# Surrogate-model predictions (not first-principles results)

ML-r2SCAN with HSE06 band edges run on Ca3B2As4 (C2/c), B_Ca defect (remark: further charges may be stable) finished: transition level above valence band (0/-1) = 0.67 eV
ML-r2SCAN with HSE06 band edges run on Rb2WO4 (Pnnm), O vacancy (remark: further charges may be stable) finished: transition level above valence band (0/-1) = 5.98 eV
ML-r2SCAN with HSE06 band edges run on ZrSiO4 (I4_1/a), Ca_O defect (remark: further charges may be stable) finished: transition level above valence band (0/-1) = 4.76 eV
ML-HSE06 run on AgMgGaS3 (Cm), Ag vacancy (remark: further charges may be stable) finished: transition level above valence band (0/-1) = 0.25 eV
ML-DD-RSH-CAM run on CaB4S7 (Pmn2_1), Li_Ca defect (remark: further charges may be stable) finished: transition level above valence band (0/-1) = 0.58 eV
ML-HSE06 run on half-Heusler ZrRhSb, N_Sb defect (remark: further charges may be stable) finished: transition level above valence band (0/-1) = 0.61 eV
ML-HSE06 run on monoclinic Li3BN2, Si_N defect (remark: further charges may be stable) finished: transition level above valence band (0/-1) = 2.57 eV
ML-r2SCAN with HSE06 band edges run on NaBaHgSb (P4/nmm), Sb vacancy (remark: further charges may be stable) finished: transition level above valence band (0/-1) = 0.84 eV
ML-r2SCAN with HSE06 band edges run on LuBO3 (Pnma), B vacancy (remark: further charges may be stable) finished: transition level above valence band (0/-1) = 2.36 eV
ML-DD-RSH-CAM run on Ca4MgSi2N6 (Fddd), P on N's site (remark: further charges may be stable) finished: transition level above valence band (0/-1) = 3.59 eV
ML-r2SCAN with HSE06 band edges run on Na4Ac2LaYS8 (Pc), V_Ac defect (remark: further charges may be stable) finished: transition level above valence band (0/-1) = 1.01 eV
ML-HSE06 run on Si (Fd-3m), P on Si's site (remark: further charges may be stable) finished: transition level above valence band (0/-1) = 1.47 eV
ML-DD-RSH-CAM run on Be5NiTe6 (P4_2/mmc), N_Te defect (remark: further charges may be stable) finished: transition level above valence band (0/-1) = 0.14 eV
ML-r2SCAN with HSE06 band edges run on GaAl3O6 (R-3), Li_Ga defect (remark: further charges may be stable) finished: transition level above valence band (0/-1) = 1.53 eV
ML-r2SCAN with HSE06 band edges run on BaSiF6 (R-3m), Te on F's site (remark: further charges may be stable) finished: transition level above valence band (0/-1) = 5.63 eV
ML-r2SCAN with HSE06 band edges run on CaGd2Al4SiO12 (I4_1/acd), Li_Ca defect (remark: further charges may be stable) finished: transition level above valence band (0/-1) = 1.27 eV